These calculated values have been blurred a little, so none is exact

We ran approximate HSE06 on the B-Ge pair (B_Si–Ge_Si) in 4H-carborundum (space group P6_3mc) and found that its pair binding energy (positive means attraction) for neutral defects is -0.14 eV.
We ran approximate HSE06 on the C-Fe pair (C_Ga–Fe_Ga) in wurtzite gallium mononitride and found that its pair binding energy (positive means attraction) for (C_Ga-Fe_Ga)^0 formed from C_Ga^+1 + Fe_Ga^-1 is 0.56 eV.